Estimates, from a fitted model

Columns: ML-estimated a-axis lattice constant [nm]; ML-estimated enthalpy of formation [eV/atom]; ML-estimated room-temperature thermal conductivity [W/(m K)]; ML-estimated Debye temperature [K]; ML-estimated volume per atom V₀ [Å³/atom]
TiSiIr2 (space group Fm-3m) is 0.64 -0.86 7.9 310 13.91
CrIrFeO6 (space group P4_2/mnm) is 0.456 -1.43 8.0 470 10.53
Sc2AlC (space group P63/mmc) is 0.336 -0.68 24.3 560 16.86
Y0.7Tm0.3Mn6Si6 (space group P6/mmm) is 0.587 -0.43 6.0 630 13.23
Zr6Al16Cu7 (space group Fm-3m) is 0.70 -0.49 24.3 480 15.94
Mg0.37Fe0.63O (space group Fm-3m) is 0.437 -2.07 6.7 580 9.88
Yb0.75Eu0.25PO4 (space group I4_1/amd) is 0.77 -3.24 4.74 470 11.91
CuCo0.8Rh0.2MnGa (space group F-43m) is 0.614 -0.24 21.1 330 12.93
Ba5Er2HfAl2O13 (space group P63/mmc) is 0.78 -3.50 1.51 370 15.87
PrZnGe (space group I41md) is 0.427 -0.74 8.2 320 22.1
GaV2O9 (space group P6_3) is 0.83 -1.78 2.97 330 15.76
Ce33Co13B18C34 (space group Im-3m) is 0.63 -0.56 4.55 360 14.59
NdRhSn5 (space group P4/mmm) is 0.477 -0.56 17.6 230 24.1
Ca10Mg2P9 (space group P4_2/mnm) is 0.93 -1.26 2.48 400 23.5
BaSePb (space group P6_3mc) is 0.583 -1.37 2.12 150 34.5
Sr2Re6S11 (space group R-3c) is 0.98 -0.91 2.35 230 20.1